Estimates from a network trained on simulations for known or invented materials (not calculations).

We ran an ML model of the study of adsorption in HSE06 (starting from r2SCAN's structures) on the (10-14) face of LaNiP (#194) and found that its HSE06 adsorption energy of S is -2.7 eV.
When the (011) surface of Na7Cd5GeBiB2 (P21/m) is calculated with ML-RPBE, the E<sub>ads</sub>(H) from RPBE is 0.0 eV.
When the (221) face of Hf<sub>4</sub>Ge<sub>7</sub>W<sub>2</sub>N<sub>11</sub> (#8) is calculated with ML-RPBE, the E<sub>ads</sub>(N) from RPBE is -0.1 eV.
We ran ML-RPBE on the (10-14) surface of Pd3Co (R-3m) and found that its E<sub>ads</sub>(S) from RPBE is -1.4 eV.